amorphous Nb61In28Te11 oxide / ML-DFT-r2SCAN (remark: a learned potential made the glass) / ε$_{s}$: 20.8